Calculated results with some random noise added

Crystal; Space group; System; Method; Remark; Result
β-Ga2O3; -; nearest-neighbour pair of one N atom in place of a host O atom and the V_Ga defect; approximate HSE06; "N_O–v_Ga(+1) can rearrange into a lower defect; N_O–v_Ga can rearrange into a lower defect; v_Ga(+1) can rearrange into a lower defect; the host may rearrange around v_Ga(+1); v_Ga can rearrange into a lower defect"; energy lowering upon pairing, N_O(0) + v_Ga(+1) → N_O–v_Ga(+1) 4.63 eV
4H-SiC; P63mc; vanadium (V, which isn't a vacancy) on Si's site next to a vacancy of Si; approximate HSE06; "vanadium_Si–v_Si(+1) can rearrange into a lower defect; vanadium_Si–v_Si can rearrange into a lower defect; v_Si can rearrange into a lower defect"; pairing energy for vanadium_Si[+1] + V_Si[0] ⇌ (vanadium_Si-V_Si)[+1] (positive if bound) 0.38 eV
silicon; -; In on Si's site next to interstitial Cu; approximate HSE06; -; binding energy at E_F = mid-gap 0.88 eV
monoclinic HfO2; P21/c; O interstitial directly beside an extra H atom between lattice sites; approximate HSE06; -; binding energy of the complex formed via H_i(+1) + O_i(-2) → H_i–O_i(-1) 0.68 eV
Hf0.5Zr0.5O2 in hafnia's polar orthorhombic form, with Hf and Zr in alternate (001) planes; -; Ga on Hf's site next to Ta on Hf's site; approximate HSE06; "the host may rearrange around Ga_Hf–Ta_Hf(+2); the host may rearrange around Ga_Hf(+1)"; binding energy for E_F pinned at the host's own trapped hole's level -0.01 eV
α-Al2O3; -; Zr_Al substitutional defect in the first coordination shell of C on the Al sublattice; approximate HSE06; C_Al–Zr_Al(0) has rearranged away from the named sites; reaction energy gain for C_Al(-1) + Zr_Al(+1) → C_Al–Zr_Al(0) 1.99 eV